Formula & Space group & Case & Functional & Remark & Result \\
\hline
Sc3TaIr4 & No. 229 & (110) slab & ML-DFT-r2SCAN & - & surface energy σ 1.5 J/m^2 \\
YNb2SbO9 & C2/c & Sc on Y's site, in the growth that favours it most & ML-r²SCAN with HSE06 band edges & further charges may be stable & E_form (EF at midgap) 0.6 eV \\
Rb2NF7 & No. 2 & - & ML-DFT-HSE06 & - & estimated band gap 4.0 eV \\
Zn2TaN3 & Cmc21 & (100) surface & ML-DFT-r2SCAN & - & surface energy σ 1.1 J/m^2 \\
NaNb0.75Sb0.25O3/Sr0.5Ca0.5HfO3 heterojunction, strained to Ba0.5Pb0.5TiO3 (001) & - & - & an ML model of a dielectric-dependent hybrid + spin-orbit coupling & this method failed a lab check & conduction-band edge of Sr0.5Ca0.5HfO3 above that of NaNb0.75Sb0.25O3 2.7 eV \\
Na4Li10Mn7Te14Se & No. 139 & - & ML-DFT-r2SCAN & - & shear modulus G 13 GPa \\
gallium antimonide/In0.4375Al0.5625Sb heterojunction, strained to In0.6875Al0.3125Sb (110) & - & - & ML-HSE06 + spin-orbit coupling & this method failed a lab check & valence-band edge of GaSb above that of In0.4375Al0.5625Sb 0.4 eV \\
Zn2TiO4 & Imma & Ti on Zn's site & ML-DFT-HSE06 & further charges may be stable & ε(0/+) − Ev 3.3 eV \\
KAlPaTe3 & Cmcm & - & ML-r²SCAN+rVV10 & - & estimated band gap 0.5 eV \\
Au3RhAg2 & P4/mmm & - & ML-DFT-r2SCAN & - & estimated band gap 0.0 eV \\
a-B68Se32 & - & - & ML-r²SCAN with HSE06's shift & a learned potential made the glass; this method failed a lab check & estimated Tauc gap energy ET 2.5 eV \\
Al8SbAs7 & No. 216 & - & ML-HSE06 with spin-orbit coupling where it matters, averaged at 300 K, over all directions & - & HSE06 mean hole effective mass mh* 0.5 m_e \\